Compound, Space group, Theory, Valence spin splitting [meV]
RbHg2AtBr8, "P-1, no. 2", ML-r2SCAN + spin-orbit coupling, 0.00